largely disordered Cd/Al2O3 gate stack, interfacial oxygen 7 nm⁻² by ML-r²SCAN (remark: a learned potential made the glass; this method failed a lab check) → WF_eff 5.20 eV
CaNi/SiO2 gate stack by ML-r²SCAN (remark: a learned potential made the glass; this method failed a lab check) → WF_eff 3.00 eV
BaNi/ZrO2 gate stack by ML-r²SCAN (remark: a learned potential made the glass; this method failed a lab check) → WF_eff 3.56 eV
crystalline Ni3Ti/SiO2 gate stack by ML-r²SCAN (remark: a learned potential made the glass; this method failed a lab check) → WF_eff 4.17 eV
Sn3Re/HfO2 gate stack by ML-r²SCAN (remark: a learned potential made the glass; this method failed a lab check) → WF_eff 4.26 eV
Ag3Mn/HfO2 gate stack by ML-r²SCAN (remark: a learned potential made the glass; this method failed a lab check) → WF_eff 4.02 eV
Ba3W/HfO2 gate stack by ML-r²SCAN (remark: a learned potential made the glass; this method failed a lab check) → WF_eff 3.25 eV
Hf3La/HfSiO4 gate stack by ML-r²SCAN (remark: a learned potential made the glass; this method failed a lab check) → WF_eff 3.71 eV
Fe3Cu/ZrO2 gate stack by ML-r²SCAN (remark: a learned potential made the glass; this method failed a lab check) → WF_eff 4.19 eV
NbTa on amorphous HfO2 with 2 O/nm² between them by ML-r²SCAN (remark: a learned potential made the glass; this method failed a lab check) → WF_eff 3.85 eV
crystalline Fe/ZrO2 gate stack, interfacial oxygen 7 nm⁻² by ML-r²SCAN (remark: a learned potential made the glass; this method failed a lab check) → WF_eff 4.85 eV
RhSb/SiO2 gate stack by ML-r²SCAN (remark: a learned potential made the glass; this method failed a lab check) → WF_eff 4.56 eV
Hf3Pt/SiO2 gate stack by ML-r²SCAN (remark: a learned potential made the glass; this method failed a lab check) → WF_eff 3.71 eV
crystalline W3MoN4/HfO2 gate stack by ML-r²SCAN (remark: a learned potential made the glass; this method failed a lab check) → WF_eff 4.78 eV
Tl3Nb/Al2O3 gate stack by ML-r²SCAN (remark: a learned potential made the glass; this method failed a lab check) → WF_eff 3.85 eV
crystalline MoSc on amorphous ZrO2 by ML-r²SCAN (remark: a learned potential made the glass; this method failed a lab check) → WF_eff 3.54 eV
N3Si/HfSiO4 gate stack, interfacial oxygen 7 nm⁻² by ML-r²SCAN (remark: a learned potential made the glass; this method failed a lab check) → WF_eff 5.20 eV
crystalline SbN/ZrO2 gate stack by ML-r²SCAN (remark: a learned potential made the glass; this method failed a lab check) → WF_eff 4.17 eV
crystalline Mo3Zr on amorphous Al2O3 with 2 O/nm² between them by ML-r²SCAN (remark: a learned potential made the glass; this method failed a lab check) → WF_eff 4.01 eV
largely disordered SrZr/Al2O3 gate stack, interfacial oxygen 2 nm⁻² by ML-r²SCAN (remark: a learned potential made the glass; this method failed a lab check) → WF_eff 3.16 eV
CoSn/ZrO2 gate stack by ML-r²SCAN (remark: a learned potential made the glass; this method failed a lab check) → WF_eff 4.33 eV
Nb3Cd/Al2O3 gate stack by ML-r²SCAN (remark: a learned potential made the glass; this method failed a lab check) → WF_eff 3.85 eV
Rh3Pt/Al2O3 gate stack by ML-r²SCAN (remark: a learned potential made the glass; this method failed a lab check) → WF_eff 4.99 eV
Pb3Sc/Al2O3 gate stack by ML-r²SCAN (remark: a learned potential made the glass; this method failed a lab check) → WF_eff 3.76 eV